Estimated by a model fitted to DFT

- VTc (110) [Pm3̄m] on a MoO₂ (101) [P4₂/mnm] substrate: ML-predicted r²SCAN+rVV10 work of separation per unit area 3.3 J/m²
- Cmcm LaRh(010) on P63/mcm Hf5Ge3(10-10): ML-predicted r²SCAN+rVV10 work of separation per unit area 2.7 J/m²
- CoGe (100) [C2/m] on a ZnP₂ (001) [P4₃2₁2] substrate: ML-predicted r²SCAN+rVV10 (remark: this method failed a lab check: work of separation) work of separation per unit area 1.7 J/m²
- Cr (110)/NiSi₂ (111) (fluorite type) stack: ML-predicted r²SCAN+rVV10 (remark: this method has passed no lab check, and failed one on pairs that react) interface separation energy 3.5 J/m²
- Co₂B (101) [I4/mcm] on a Bi₂O₂Se (101) [I4/mmm] substrate: ML-predicted r²SCAN+rVV10 (remark: this method failed a lab check: work of separation) work of separation per unit area 1.3 J/m²
- Mg (101̄1) [P6₃/mmc] on a RbSmS₂ (101̄4) [R3̄m] substrate: ML-predicted r²SCAN+rVV10 (remark: this method failed a lab check: work of separation) work of separation per unit area 0.8 J/m²
- Fd-3m Ge(100) on I41/a SrMoO4(101): ML-predicted r²SCAN+rVV10 work of separation per unit area 0.4 J/m²
- HfMo₂ (100) [Fd3̄m] on a TiGa₃ (001) [I4/mmm] substrate: ML-predicted r²SCAN+rVV10 work of separation per unit area 4.2 J/m²
- ZrSi₂ (010) [Cmcm] on a ZrB₁₂ (100) [Fm3̄m] substrate: ML-predicted r²SCAN+rVV10 work of separation per unit area 4.2 J/m²
- R-3m Sr2NI(0001) on P4/nmm BiOI(001): ML-predicted r²SCAN+rVV10 work of separation per unit area 0.1 J/m²
- In (001) [I4/mmm] on a TaN (101̄1) [P6̄2m] substrate: ML-predicted r²SCAN+rVV10 work of separation per unit area 1.6 J/m²
- LaSe (100) [Fm3̄m] on a NbIr (110) [P4/mmm] substrate: ML-predicted r²SCAN+rVV10 work of separation per unit area 2.3 J/m²
- AuZn (110) [Pm3̄m] on a LaAlO₃ (112̄0) [R3̄c] substrate: ML-predicted r²SCAN+rVV10 (remark: this method failed a lab check: work of separation) work of separation per unit area 1.4 J/m²
- TiRu (110) [Pm3̄m] on a Nb₃S₄ (101̄0) [P6₃/m] substrate: ML-predicted r²SCAN+rVV10 work of separation per unit area 2.3 J/m²
- HfH₂ (112) [I4/mmm] on a GeO₂ (100) [P4₂/mnm] substrate: ML-predicted r²SCAN+rVV10 (remark: this method failed a lab check: work of separation) work of separation per unit area 2.4 J/m²
- Ag₃Sn (100) [Pmmn] on an YPtSb (110) [F4̄3m] substrate: ML-predicted r²SCAN+rVV10 (remark: this method failed a lab check: work of separation) work of separation per unit area 1.6 J/m²